Machine-learning estimates for materials that may not exist (not calculations)

At the ML-r²SCAN+rVV10 level, the MgAlON (010) surface (Pmc2_1) shows an E_vac − E_VBM of 4.4 eV.
At the ML-DFT-r2SCAN level, the K3AlO3 (001) surface (C2/m) shows an E_vac − E_VBM of 3.3 eV.
At the ML-DFT-r2SCAN level, the ScAlTeO6 (0001) surface (P-31c) shows an E_vac − E_VBM of 8.3 eV.
At the ML-r²SCAN+U level, the BaLa2CoO5 (103) surface (Immm) shows an E_vac − E_VBM of 3.9 eV.
At the ML-r²SCAN+rVV10 level, the MgAl4As4S (11-20) surface (R3m) shows an E_vac − E_VBM of 5.6 eV.
At the ML-r²SCAN+U level, the CaSO4 (0001) surface (P-6) shows an E_vac − E_VBM of 6.7 eV.
According to ML-DFT-r2SCAN, the CaGeN2 (100) surface (Pna2_1) has an E_vac − E_VBM of 3.7 eV.
According to ML-DFT-r2SCAN, the (01-1) surface of SrNb4Re2Se8 (P-1) has an E_vac − E_VBM of 4.3 eV.